barium ytterbium zinc telluride Ba3Yb2ZnTe2 in C2/m, #12 by ML-r²SCAN => shear modulus 14 GPa
lanthanum beryllium silicide La4Be4Si19 in R3c, #161 by ML-r²SCAN => shear modulus 59 GPa
ZnTe2O7 in P212121 by ML-r²SCAN => shear modulus 50 GPa
LaAl5Fe10Ag4Pd2 in Fmmm, #69 by ML-r²SCAN => shear modulus 48 GPa